Properties predicted by machine learning for materials that may not exist

## Y6Zn5 [Ibam]
ML-r2SCAN results
bare plasma frequency ωpl: 2.2 eV

## Ca1 Sc2 U2 [Cm]
ML-r2SCAN results
bare plasma frequency ωpl: 1.5 eV

## Ag7 Au10 Ga2 Ti1 [P-4m2]
ML-r2SCAN results
bare plasma frequency ωpl: 4.6 eV

## Cr3 Pt2 Rh1 Ta2 [P-6m2]
ML-r2SCAN results
bare plasma frequency ωpl: 2.4 eV

## Ca2 Ir1 [I4/mcm]
ML-r2SCAN results
bare plasma frequency ωpl: 3.6 eV

## Co7 Sc3 Zn2 [R-3m]
ML-r2SCAN results
bare plasma frequency ωpl: 3.0 eV

## YMg2Mo [P4/mmm]
ML-r2SCAN results
bare plasma frequency ωpl: 4.2 eV

## Ag2 Ba5 Ga1 [I4/mcm]
ML-r2SCAN results
bare plasma frequency ωpl: 1.7 eV